Surrogate-model predictions

cubic Au(110)/tetragonal Mo2N(101) | ML-predicted r²SCAN+rVV10 | work of separation: 4.12 J/m²
monoclinic TaS3(10-1)/cubic V(100) | ML-predicted r²SCAN+rVV10 | work of separation: 3.47 J/m²
cubic Nb3Te(110)/orthorhombic LaGaO3(100) | ML-predicted r²SCAN+rVV10 (remark: this method failed a lab check: work of separation) | work of separation: 2.79 J/m²
cubic Rh(100)/cubic Yb(111) | ML-predicted r²SCAN+rVV10 | work of separation: 3.74 J/m²
orthorhombic FeSe2(010)/rhombohedral GeTe(11-20) | ML-predicted r²SCAN+rVV10 | work of separation: 0.51 J/m²
cubic Ta(110)/rhombohedral AlF3(10-11) | ML-predicted r²SCAN+rVV10 (remark: this method failed a lab check: work of separation) | work of separation: 1.18 J/m²
tetragonal W5Si3(110)/tetragonal Mo5Ge3(110) | ML-predicted r²SCAN+rVV10 | work of separation: 5.14 J/m²
P63mc GaN(10-10) on Pnma Li3PO4(100) | ML-predicted r²SCAN+rVV10 | work of separation: 0.83 J/m²
tetragonal Hf3Te2(001)/monoclinic NbSb2(10-1) | ML-predicted r²SCAN+rVV10 | work of separation: 0.41 J/m²
R-3c Fe2O3(01-12) on R-3c GaF3(01-12) | ML-predicted r²SCAN+rVV10 | work of separation: 1.34 J/m²
Im-3m Ra(110) on P-3m1 TiTe2(0001) | ML-predicted r²SCAN+rVV10 | work of separation: 1.1 J/m²
I4/mcm Ta2Si(101) on I-42d SiO2(110) | ML-predicted r²SCAN+rVV10 (remark: this method failed a lab check: work of separation) | work of separation: 2.32 J/m²
hexagonal Sc5Ge3(10-10)/hexagonal TiB2(0001) | ML-predicted r²SCAN+rVV10 | work of separation: 4.6 J/m²
cubic Fe(110)/cubic TbZn(110) | ML-predicted r²SCAN+rVV10 | work of separation: 3.37 J/m²
tetragonal CoF2(101)/cubic CuI(110) | ML-predicted r²SCAN+rVV10 | work of separation: 0.25 J/m²
monoclinic Hf2Te(100)/orthorhombic TiB(001) | ML-predicted r²SCAN+rVV10 | work of separation: 2.4 J/m²
trigonal CaCd2Sb2(0001)/rhombohedral BaTiO3(11-20) | ML-predicted r²SCAN+rVV10 | work of separation: 0.7 J/m²
orthorhombic PbZrO3(001)/cubic Cu3TaTe4(100) | ML-predicted r²SCAN+rVV10 | work of separation: 0.86 J/m²
I4/mmm TiAl3(001) on Pm-3n Nb3Au(110) | ML-predicted r²SCAN+rVV10 | work of separation: 3.89 J/m²
cubic RhSi(100)/tetragonal HgCdTe2(100) [zincblende (110)] | ML-predicted r²SCAN+rVV10 (remark: this method failed a lab check: work of separation) | work of separation: 0.91 J/m²
cubic Ag(111)/cubic Cu3Au(110) | ML-predicted r²SCAN+rVV10 | work of separation: 2.36 J/m²
tetragonal SnO(001)/tetragonal NdOCl(001) | ML-predicted r²SCAN+rVV10 | work of separation: 0.18 J/m²
Ce(111)/BaSO4(100) stack | ML-predicted r²SCAN+rVV10 (remark: this method failed a lab check: a work of adhesion's change between two substrates) | work of separation: 0.99 J/m²
cubic VTc(111)/cubic ZnS(111)A | ML-predicted r²SCAN+rVV10 (remark: this method failed a lab check: work of separation) | work of separation: 2.52 J/m²